crystal & symmetry & case & functional & tensile surface stress averaged over directions [N/m] \\
\hline
Rh2TiSb & I4/mmm & (112) surface & ML-r2SCAN & 2.89 \\
cubic ordered Mg0.25Cd0.75S(100) surface & P-43m & - & ML-r2SCAN+rVV10 & -0.18 \\
Sr8Zn5Ge5Ir18 & R-3m & (0001) surface & ML-r2SCAN & 2.35 \\
tetragonal Sr4YZn5(101) surface & P4/mmm & - & ML-r2SCAN & 0.46 \\
langasite-type Sr3Fe3SbSi2O14(10-10) surface & - & - & ML-r2SCAN & -0.84 \\
tetragonal MgBeO2(001) surface & I-42d & - & ML-r2SCAN & -0.58 \\
Ba2Sr2SiO & P21/m & (001) surface & ML-r2SCAN & 0.29 \\
orthorhombic BaLa2TiN4(100) surface & Cmcm & - & ML-r2SCAN & 0.98 \\